Learned estimates of DFT results:

1. tetragonal BaAu₂O₄ (112)/fluorite CaF₂ (111), lattice match 3: ML-r2SCAN+rVV10 (remark: this method failed a lab check) work per unit area to separate the interface into two free surfaces 0.90 J/m^2
2. W₄Sr₉Ba₃N₁₆ (Pbca): ML-r2SCAN lattice contribution to the thermal conductivity at 300 K (directional average, single isotope per element, r2SCAN + BTE) 1.13 W/m-K
3. Ga₃Y₂La₃O₁₂ (Ia3̄d), 300 K: ML-r2SCAN+U monoisotopic lattice thermal conductivity 5.9 W/m-K
4. BiSr₂LiTe (Imm2): ML-r2SCAN+rVV10 estimated VBM–CBM gap 1.21 eV
5. C in the Ni matrix (T = 750 K): ML-r2SCAN Gibbs free energy of grain boundary segregation -0.80 eV
6. Pmc21 AlInN2(010) [wurtzite (10-10)] on I4mm BaSrTi2O6(100) [perovskite (110)]: ML-r2SCAN+rVV10 (remark: this method failed a lab check) work per unit area to separate the interface into two free surfaces 1.39 J/m^2
7. Al₃Sc₄Zr₉N₁₁ (C2): ML-r2SCAN, from the Fermi surface average plasma frequency 2.68 eV
8. GaIn₅Zr (100) surface (P4/mmm): ML-r2SCAN surface energy γ 0.56 J/m^2